ML-r2SCAN+U and HSE06 gives tetragonal Rb4Th2ZrAu2O7 (space group I4/mmm) a high-frequency relative permittivity of 4.33.
ML-r²SCAN predicts that orthorhombic FeRh3Cu2 (space group Cmmm) has a formation energy of -0.05 eV/atom.
ML-HSE predicts that S_i in cubic CdS (space group F-43m) (remark: further charges may be stable) has an ε(+/0) − E_v of 0.62 eV.
ML-r²SCAN predicts that orthorhombic MnNiRuPt (space group Pmmm) has an elastic shear modulus of 109 GPa.